Calculated results with some random noise added

m-HfO2, complex of Ba replacing a Hf atom and substitutional Ca on the Hf sublattice
functional: approximate HSE06
remark: the host may rearrange around Ba_Hf–Ca_Hf(+1); a lower state of Ba_Hf–Ca_Hf(+1) may be missing; the host may rearrange around Ba_Hf(+1); a lower state of Ba_Hf(+1) may be missing; the host may rearrange around Ca_Hf(0)
binding energy associated with Ba_Hf(+1) + Ca_Hf(0) → Ba_Hf–Ca_Hf(+1): 2.07 eV